ML estimates (not simulated directly):

When amorphous Zn0.46Te0.32Se0.22 is calculated with ML-r²SCAN with HSE06's shift (remark: a learned potential made the glass; this method failed a lab check), the predicted optical band gap (Tauc) is 1.6 eV.

When amorphous Pb65B29Mg6 oxide is calculated with ML-r²SCAN with HSE06's shift (remark: a learned potential made the glass; this method failed a lab check), the predicted optical band gap (Tauc) is 3.1 eV.

When Ti5Te2O16 (C2/m) is calculated with ML-r²SCAN+rVV10, the bulk modulus B is 154 GPa.

When a tellurium-site vacancy in InAgGeTe4 (I-4) (under the most favorable growth conditions for the defect) is calculated with ML-r²SCAN+rVV10 with HSE06 band edges (remark: further charges may be stable), the defect formation energy at mid-gap is 1.6 eV.

We ran ML-r2SCAN meta-GGA on W3MoLu2K2O16 (C2) and found that its conduction-band effective mass is 10 m_e.

When Pd4Zr3Si4 (Immm) is calculated with ML-r2SCAN meta-GGA, the predicted band-gap energy is 0.0 eV.

We ran ML-r²SCAN+U on the (100) surface plane of IrMg2O4 (Pnma) (from the bulk band edges) and found that its ionization potential (IP) is 4.3 eV.

We ran ML-r2SCAN meta-GGA on Cu3Ga2InCe3S11 (P63) (at a temperature of 300 K) and found that its isotopically pure κph is 1.3 W/m·K.

We ran ML-r2SCAN meta-GGA on Ni4Al3Ga (P21) and found that its E_form is -0.6 eV/atom.

We ran ML-r2SCAN meta-GGA on Y2ZrN3 (I4/mmm) and found that its shear modulus μ is 145 GPa.

We ran ML-HSE06 hybrid DFT on SnInO2Br (P4mm) and found that its predicted band-gap energy is 2.3 eV.

When amorphous In0.6Hf0.4O1.7/single-layer MoSe2 is calculated with ML-r²SCAN with hybrid band edges (remark: a learned potential made the glass; this method failed a lab check), the CBO (In0.6Hf0.4O1.7 relative to MoSe2) is -0.1 eV.

We ran ML-r2SCAN meta-GGA on the (013) surface plane of Y4SeAs (P21/m) and found that its WF is 3.1 eV.

We ran ML-r²SCAN+rVV10 on double-layer Mn2As2Se5 (remark: this method failed a lab check) and found that its energy per unit area required to separate the layers is 0.33 J m-2.

When amorphous Ti0.41Nb0.35Ta0.24O2.295 is calculated with ML-r2SCAN meta-GGA (remark: a learned potential made the glass), the εs is 25.

We ran an ML model of a dielectric-dependent hybrid with spin–orbit coupling on SrHf0.5Sn0.5O3/La0.5Y0.5ScO3, coherently strained to (001)-oriented LaScO3 (remark: this method failed a lab check) and found that its VBO (SrHf0.5Sn0.5O3 relative to La0.5Y0.5ScO3) is -0.7 eV.

We ran ML-r²SCAN+rVV10 on Pm-3m FeCo(110) on I-42m Zr3GeO8(001) (remark: this method failed a lab check) and found that its work per unit area to separate the interface into two free surfaces is 1.7 J m-2.

We ran ML-r²SCAN+rVV10 on amorphous SiBOxNy (Si:B = 59:41, O:N = 50:50) (remark: a learned potential made the glass) and found that its mass density is 2.4 g/cm3.

We ran ML-r²SCAN+rVV10 on TaN(11-20) [P-62m]/VB(010) [Cmcm], fit 3 (remark: this method failed a lab check) and found that its work per unit area to separate the interface into two free surfaces is 4.6 J m-2.

When the (42-1) surface of Rb14Hf7VHW7O45 (C2/c) is calculated with ML-r²SCAN+rVV10, the surface energy σ is 0.9 J m-2.

When Cu2ZnSiS4(110) [Pmn21]/Si(100) [Fd-3m] is calculated with ML-r²SCAN+rVV10 (remark: this method failed a lab check), the work per unit area to separate the interface into two free surfaces is 0.9 J m-2.

We ran ML-r²SCAN with HSE06 band edges on interstitial oxygen in Mg16Cu3O19 (P1) (remark: further charges may be stable) and found that its (0/+1) level relative to the valence band maximum is 0.6 eV.

When Ti4ScN4 (C2/c) is calculated with ML-r2SCAN meta-GGA, the plasma frequency is 3.4 eV.

When an aluminum-for-silicon substitution in NbCa7Si4O17F (Pc) is calculated with ML-r²SCAN with HSE06 band edges (remark: further charges may be stable), the (-1/0) level relative to the valence band maximum is 1.2 eV.